Surrogate-model predictions

According to ML-predicted r2SCAN+rVV10, a film of Ti (0001) on Mg2GeO4 (111) (remark: this method failed a lab check: work of separation) has a work of separation W_sep of 4.76 J/m2.
According to ML-predicted r2SCAN+rVV10, Pm-3m NdCd(110) on Fm-3m LaMg3(100) has a work of separation W_sep of 1.7 J/m2.
At the ML-predicted r2SCAN+rVV10 level, a film of Bi2In4S9 (100) on LiF (100) shows a work of separation W_sep of 0.17 J/m2.
According to ML-predicted r2SCAN+rVV10, a film of ScAs (100) on Ta2B (101) has a work of separation W_sep of 2.82 J/m2.
According to ML-predicted r2SCAN+rVV10, a film of Hf5Si3 (10-10) on Ca3Ti2O7 (100) (remark: this method failed a lab check: work of separation) has a work of separation W_sep of 2.08 J/m2.
According to ML-predicted r2SCAN+rVV10, I41/amd Mo2N(001) on P63/mmc TiSe(10-10) has a work of separation W_sep of 2 J/m2.
According to ML-predicted r2SCAN+rVV10, a film of Pd4S (100) on BaSrTi2O6 (100) [perovskite (110)] (remark: this method failed a lab check: work of separation) has a work of separation W_sep of 1.22 J/m2.
At the ML-predicted r2SCAN+rVV10 level, a film of Pb (100) on LiOH (001) (remark: this method failed a lab check: work of separation) shows a work of separation W_sep of 0.33 J/m2.
According to ML-predicted r2SCAN+rVV10, a film of SrHg (100) on Na2S (111) (remark: this method failed a lab check: work of separation) has a work of separation W_sep of 0.48 J/m2.
At the ML-predicted r2SCAN+rVV10 level, I41/amd WB(001) on P6/mmm ZrB2(10-11) shows a work of separation W_sep of 4.2 J/m2.
According to ML-predicted r2SCAN+rVV10, Pnma Co2Si(100) on Pm-3m HfRu(100) has a work of separation W_sep of 5.95 J/m2.
At the ML-predicted r2SCAN+rVV10 level, a film of Ti3O (10-10) on Na2PtO2 (011) (remark: this method failed a lab check: work of separation) shows a work of separation W_sep of 2.49 J/m2.
According to ML-predicted r2SCAN+rVV10, Fm-3m VN(100) on Fd-3m ZrMo2(111) has a work of separation W_sep of 3.41 J/m2.
According to ML-predicted r2SCAN+rVV10, a film of SrGa4 (112) on TmTl (111) has a work of separation W_sep of 1.76 J/m2.
According to ML-predicted r2SCAN+rVV10, Pm-3m ZrRh3(110) on P4mm PbTiO3(100) (remark: this method failed a lab check: work of separation) has a work of separation W_sep of 2.28 J/m2.
According to ML-predicted r2SCAN+rVV10, a film of NdCd (100) on HoHg (110) has a work of separation W_sep of 2.25 J/m2.
At the ML-predicted r2SCAN+rVV10 level, a film of In (001) on Cu (110) shows a work of separation W_sep of 2.26 J/m2.
According to ML-predicted r2SCAN+rVV10, P21/c Co2Al9(001) on Fm-3m Ir(100) has a work of separation W_sep of 7.12 J/m2.
According to ML-predicted r2SCAN+rVV10, a film of Pt3Si (10-1) on Nb2B3 (010) has a work of separation W_sep of 4.46 J/m2.
According to ML-predicted r2SCAN+rVV10, a film of Hf3Al3C5 (0001) on Rb2O (111) (remark: this method failed a lab check: work of separation) has a work of separation W_sep of 0.54 J/m2.
At the ML-predicted r2SCAN+rVV10 level, Fm-3m NaBr(110) on Pm-3m KTaO3(100) shows a work of separation W_sep of 0.38 J/m2.
At the ML-predicted r2SCAN+rVV10 level, a film of WC (10-10) on InSb (100) (remark: this method failed a lab check: work of separation) shows a work of separation W_sep of 1.95 J/m2.
According to ML-predicted r2SCAN+rVV10, a film of SrHg (100) on Sb2S3 (101) (remark: this method failed a lab check: work of separation) has a work of separation W_sep of 1.76 J/m2.
According to ML-predicted r2SCAN+rVV10, Fm-3m NaH(100) on Pm-3m CsHgF3(100) has a work of separation W_sep of 1.37 J/m2.
At the ML-predicted r2SCAN+rVV10 level, a film of NbGa3 (001) on MoGe2 (101) shows a work of separation W_sep of 2.78 J/m2.
At the ML-predicted r2SCAN+rVV10 level, a film of KCl (110) on YScO3 (100) shows a work of separation W_sep of 0.65 J/m2.
At the ML-predicted r2SCAN+rVV10 level, Ti(0001) on Ti-ended Ti2AlN(0001) (211 MAX structure) (remark: this method has passed no lab check, and failed one on pairs that react) shows a work of separation W_sep of 4.62 J/m2.
According to ML-predicted r2SCAN+rVV10, a film of CuS2 (100) on RuS2 (100) (remark: this method failed a lab check: work of separation) has a work of separation W_sep of 1.27 J/m2.
According to ML-predicted r2SCAN+rVV10, P6/mmm ThNi2(10-11) on Fm-3m TaC(100) has a work of separation W_sep of 2.51 J/m2.
At the ML-predicted r2SCAN+rVV10 level, a film of Mo3B2 (100) on Zr2Ni (101) shows a work of separation W_sep of 4.79 J/m2.
At the ML-predicted r2SCAN+rVV10 level, a film of Mn3Ga (001) on Ba2PdF6 (100) (remark: this method failed a lab check: work of separation) shows a work of separation W_sep of 1.28 J/m2.
According to ML-predicted r2SCAN+rVV10, a film of RbGeI3 (110) on RbF (100) has a work of separation W_sep of 0.13 J/m2.